Estimates, from a fitted model

For each compound: ML-estimated bulk modulus [GPa]; ML-estimated modulus of elasticity [gigapascals]; ML-estimated enthalpy of formation [eV/atom]; ML-estimated atomic volume Ω [Å³]
Nb3Sn0.882As0.018: 161 116 -0.16 18.43
Ta2SnC: 205 222 -0.45 15.37
SbS: 26.8 37.5 -0.27 25.5
F-43m GaSb4Fe8: 110 110 -0.07 15.63
Nb0.9S0.1: 184 159 -0.23 17.50
ReRhCoAl: 244 249 -0.42 13.20
CaP2HF13: 14.5 20.5 -2.91 13.57
Si0.1Ca0.9Co1.76Sn1.96: 81 109 -0.34 19.63